# Estimates from a network trained on simulations for materials that may not exist (not calculations)

[ML-r²SCAN] ordered SrGa1.5Al2.5 [Ibam]: ε_2^inter(1.5 eV) = 24.5
[ML-r²SCAN] Al3Cr [C2/m]: ε_2^inter(1.5 eV) = 33.7
[ML-r²SCAN] AuZnRu2 [Fm-3m]: ε_2^inter(1.5 eV) = 40.9
[ML-r²SCAN+rVV10] YLaAs [P4/nmm]: ε_2^inter(1.5 eV) = 15.2